ML-r²SCAN gives TlBiTiSe4 in P21/c a predicted band gap E<sub>g</sub> of 0.96 eV.
ML-r²SCAN+rVV10 predicts that Ba3Al5Sb2As5 in P-4m2 has a predicted band gap E<sub>g</sub> of 0.33 eV.
ML-r²SCAN predicts that BaPd<sub>6</sub>O<sub>8</sub> in #225 has a predicted band gap E<sub>g</sub> of 0.00 eV.
ML-r²SCAN+rVV10 predicts that VFeCo<sub>3</sub>Se<sub>8</sub> in #160 has a predicted band gap E<sub>g</sub> of 0.00 eV.